Predictions of a model fitted to DFT:

When β-Al1.25In0.25Ga0.5O3/β-Al1.5Ga0.5O3 on β-Al0.5In0.25Ga1.25O3(−201) is calculated with an ML model of a dielectric-dependent hybrid with spin–orbit coupling (remark: this method failed a lab check), the CBO (second layer − the first layer) is 0.38 eV.
When an Al dopant on a Mg site in MgCuP (Pnma) is calculated with ML-HSE06 hybrid DFT (remark: further charges may be stable), the (+1/0) donor level above the valence band is 0.45 eV.
We ran ML-r2SCAN+rVV10 with HSE06 band edges on Pm-3m HfRu(100) on P2_1/c Ba3P14(011) (remark: this method failed a lab check) and found that its Schottky barrier to the conduction band is 1.05 eV.
When crystalline MoNbC2 on an a-HfO2 substrate, with 2 O/nm² at the interface is calculated with ML-r2SCAN meta-GGA (remark: a learned potential made the glass; this method failed a lab check), the eWF is 5.24 eV.
We ran ML-r2SCAN+rVV10 on P63/mmc Ru(0001) on Fm-3m Au(111) (remark: this method failed a lab check) and found that its ideal work of separation (W_sep) is 3.39 J m-2.
When the Ba0.5Pb0.5Hf0.75Sn0.25O3/SrZrxSn1−xO3 (x = 0.5) interface, (001) orientation, at the in-plane lattice constant of NdScO3 is calculated with an ML model of a dielectric-dependent hybrid with spin–orbit coupling (remark: this method failed a lab check), the CBO (second layer − the first layer) is 1.60 eV.
We ran ML-r2SCAN meta-GGA on AlTaWO7 (P-1) and found that its lattice contribution to the thermal conductivity at 300 K (directional average, single isotope per element, r2SCAN + BTE) is 6.4 W m⁻¹ K⁻¹.
We ran ML-r2SCAN meta-GGA on the (111) surface of Ga6Pd7Al16 (Fm-3m) and found that its E_surf is 1.02 J m-2.
When SrZn4In3Sn4 (Pmmm) is calculated with ML-r2SCAN meta-GGA, the intrinsic resistivity at 300 K is 30.6 μΩ cm.
When RbErSiS4 (001) (P2_12_12_1) (from the bulk band edges) is calculated with ML-HSE06 hybrid DFT (remark: 4f levels left out), the ionization energy is 4.44 eV.
When the (11-1) surface of Re2RhMn8 (C2/m) is calculated with ML-r2SCAN meta-GGA, the E_surf is 2.14 J m-2.
When Ge4BMoS5O6 (P-4b2) is calculated with ML-r2SCAN meta-GGA, the me* is 1.11 mₑ.
When La3Au4Al7 (Cmmm) is calculated with ML-r2SCAN meta-GGA, the estimated electronic band gap is 0.00 eV.
When amorphous Te58Ti25Ge12Al5 oxide is calculated with ML-r2SCAN with HSE06's shift (remark: a learned potential made the glass; this method failed a lab check), the estimated Tauc bandgap Eg is 3.68 eV.
We ran ML-r2SCAN meta-GGA on Ni2Pd2Pt (R-3m) and found that its shear elastic modulus is 79 GPa.
When N in an interstitial position in Si (Fd-3m) is calculated with ML-HSE06 hybrid DFT (remark: further charges may be stable), the (+1/0) donor level above the valence band is 0.35 eV.
We ran ML-r2SCAN meta-GGA on Sc4AgGa3 (103) (P4/mmm) and found that its E_vac − EF is 3.77 eV.
When the (31-1) surface of Ca4C3 (C2/m) is calculated with ML-RPBE, the OH adsorption energy using the revised PBE functional of Hammer, Hansen and Nørskov is -2.14 eV.
We ran ML-r2SCAN meta-GGA on Y2Co4Cu5Pt (Pmmm) and found that its bulk elastic modulus is 139 GPa.
When Cmce Bi2TeO6(010)/P-3m1 Pd3P2S8(0001) is calculated with ML-r2SCAN+rVV10 with HSE06 band edges, the VBO (film − the substrate) is -0.26 eV.
When a Ni(100) contact to WS2 monolayer is calculated with ML-r2SCAN+rVV10, the work per unit area to rigidly separate the interface is 1.52 J m-2.
We ran ML-r2SCAN+rVV10 on C2/c Ta2O5(100)/P6_222 NbSi2(0001) (remark: this method failed a lab check) and found that its ideal work of separation (W_sep) is 1.64 J m-2.
When amorphous Sn69S17Si14 oxide is calculated with ML-r2SCAN+rVV10 (remark: a learned potential made the glass), the E is 89 GPa.
We ran ML-HSE06 hybrid DFT on amorphous Si59Tb25Ti10Ta6 oxide (remark: a learned potential made the glass) and found that its estimated electronic gap counting tail states is 4.75 eV.
When the (101) surface of Mg2CrPN4 (P-4) (from the bulk band edges) is calculated with ML-r2SCAN meta-GGA, the ionization energy is 3.77 eV.
When Hf3Zr24Al4Ir2Rh (C2) is calculated with ML-r2SCAN meta-GGA, the bulk elastic modulus is 111 GPa.
We ran ML-RPBE on AlZr3GeSiSe3 (110) (Pmn2_1) and found that its CO adsorption energy using the revised PBE functional of Hammer, Hansen and Nørskov is -1.10 eV.
We ran ML-r2SCAN with HSE06 band edges on a W dopant on a Ta site in M-TbTaO4 (remark: further charges may be stable; 4f levels left out) and found that its (+1/0) donor level above the valence band is 3.88 eV.
We ran ML-r2SCAN meta-GGA on H21AuC10S5N10 (210) (P-42m) and found that its ionization energy is 5.68 eV.
When Ti2NbPd (Amm2) is calculated with ML-r2SCAN+rVV10, the bare plasma frequency ωpl is 3.46 eV.
We ran ML-r2SCAN+rVV10 on the neutral P vacancy in P5Rh2S2 (Cmce) (P-rich regime) and found that its defect formation enthalpy ΔHf is 1.38 eV.
When TiNiAgZn (Pmmm) is calculated with ML-r2SCAN meta-GGA, the shear elastic modulus is 44.5 GPa.